Formula & Space group & Theory & Zero-frequency electronic birefringence Δn(0) \\
\hline
Te$_{6}$H$_{4}$N$_{2}$O$_{7}$U & P2$_{1}$2$_{1}$2$_{1}$, no. 19 & ML-r2SCAN+rVV10 shifted to the HSE06 gap & 0.171 \\